Sn4Zr3TiO12 (Pm) by ML-DFT (r2SCAN) => ε(0) 30.1
hexagonal Ba4Ga3TcH24 (P6_3/mmc) by ML-DFT (r2SCAN) => ε(0) 11.6
monoclinic KRe2F12 (P2_1) by ML-r2SCAN+rVV10 and HSE06 => ε(0) 4.87
monoclinic Ta2SnPRhO10 (Pm) by ML-r2SCAN+rVV10 => ε(0) 28.8
Hg2VO2F5 (P-1) by ML-DFT (r2SCAN) => ε(0) 11.9
orthorhombic Na5NiIr2Cl13 (Cmmm) by ML-r2SCAN+U and HSE06 => ε(0) 5.19
orthorhombic SrYAgSe3 (Cmcm) by ML-r2SCAN and r2SCAN+rVV10 => ε(0) 16.0
monoclinic ScInSi2B2O10 (P2_1/c) by ML-r2SCAN+rVV10 => ε(0) 9.0
monoclinic ScI3 (P2_1/m) by ML-PBEsol+U => ε(0) 8.6
Ho6Hf4Pd2O21 (P4/mmm) by ML-r2SCAN and HSE06 => ε(0) 22.9
trigonal Rb3ReO5 (P3_121) by ML-r2SCAN and HSE06 => ε(0) 8.0
triclinic Ti5Bi3Rh2Cl5O15 (P-1) by ML-hybrid DFT (HSE06) => ε(0) 30.7